Estimates for ideal, clean interfaces

We ran estimated r2SCAN+rVV10 on AlAs(100) [F-43m] on a BaTe(100) [Fm-3m] substrate and found that its work of separation is 0.72 J/m².
When Ni5Ge3(100) [C2] on a Ta(100) [Im-3m] substrate is calculated with estimated r2SCAN+rVV10, the work of separation is 5.07 J/m².
When C2/m Pt3Si(10-1) on P63/mmc Be(0001) is calculated with estimated r2SCAN+rVV10, the work of separation is 3.33 J/m².
We ran estimated r2SCAN+rVV10 on ZrSi(010) [Cmcm] on an Ir(100) [Fm-3m] substrate and found that its work of separation is 6.7 J/m².
We ran estimated r2SCAN+rVV10 on Lu(0001) [P63/mmc] on a Rb2PtS2(011) [Immm] substrate (remark: this method failed a lab check: work of separation) and found that its work of separation is 1.19 J/m².
We ran estimated r2SCAN+rVV10 on NbAs(103) [I41md] on an InTe(111) [Fm-3m] substrate and found that its work of separation is 1.17 J/m².
We ran estimated r2SCAN+rVV10 on TaAs2(20-1) [C2/m] on a ZnCN2(110) [I-42d] substrate (remark: this method failed a lab check: work of separation) and found that its work of separation is 0.67 J/m².
We ran estimated r2SCAN+rVV10 on Cr2AlC(0001) [P63/mmc] on an YPt2(111) [Fd-3m] substrate and found that its work of separation is 4.52 J/m².
When ZnFe2O4(111) [Fd-3m] on a MnPS3(001) [C2/m] substrate is calculated with estimated r2SCAN+rVV10, the work of separation is 0.42 J/m².
When ZrB12(111) [Fm-3m] on an Ir2P(111) [Fm-3m] substrate is calculated with estimated r2SCAN+rVV10, the work of separation is 4.04 J/m².
We ran estimated r2SCAN+rVV10 on Pnma LaGaO3(110) on P63/mmc WS2(0001) and found that its work of separation is 0.35 J/m².
We ran estimated r2SCAN+rVV10 on Pt2Si3(0001) [P63/mmc] on a CaIn2P2(0001) [P63/mmc] substrate (remark: this method failed a lab check: work of separation) and found that its work of separation is 2.23 J/m².
When Ta2C(01-11) [P-3m1] on a VB2(10-12) [P6/mmm] substrate is calculated with estimated r2SCAN+rVV10, the work of separation is 4.29 J/m².
We ran estimated r2SCAN+rVV10 on K3As(0001) [P63/mmc] on a NaNO3(0001) [R-3c] substrate and found that its work of separation is 0.51 J/m².
When W2B(211) [I4/mcm] on a ZrSiSe(001) [P4/nmm] substrate is calculated with estimated r2SCAN+rVV10, the work of separation is 1.54 J/m².
We ran estimated r2SCAN+rVV10 on Cu(001) on ReO3(110) (rhenium trioxide structure) (remark: this method has passed no lab check, and failed one on pairs that react) and found that its work of separation is 1.06 J/m².
We ran estimated r2SCAN+rVV10 on Fm-3m Li2S(111) on R-3m Bi2Te3(0001) and found that its work of separation is 0.31 J/m².
When Pm-3m Ba3SnO(100) on Pnma MoO3(100) is calculated with estimated r2SCAN+rVV10 (remark: this method failed a lab check: work of separation), the work of separation is 2.38 J/m².
We ran estimated r2SCAN+rVV10 on Cmcm MgTi2O5(110) on Fm-3m Rb2SnCl6(100) and found that its work of separation is 0.28 J/m².
We ran estimated r2SCAN+rVV10 on Mo2GaC(10-12) [P63/mmc] on a GaS(0001) [P63/mmc] substrate (remark: this method failed a lab check: work of separation) and found that its work of separation is 0.75 J/m².
When Ni5Ge3(110) [C2] on a GaN(111)A [F-43m] substrate is calculated with estimated r2SCAN+rVV10 (remark: this method failed a lab check: work of separation), the work of separation is 2.81 J/m².
When NiSi2(110) [Fm-3m] on a KMgH3(110) [Pm-3m] substrate is calculated with estimated r2SCAN+rVV10 (remark: this method failed a lab check: work of separation), the work of separation is 1.3 J/m².
We ran estimated r2SCAN+rVV10 on P63/mmc Os(10-11) on P63/mmc WS2(0001) (remark: this method failed a lab check: work of separation) and found that its work of separation is 1.17 J/m².
When SnS2(0001) [P-3m1] on an InGaO3(0001) [P63/mmc] substrate is calculated with estimated r2SCAN+rVV10, the work of separation is 0.22 J/m².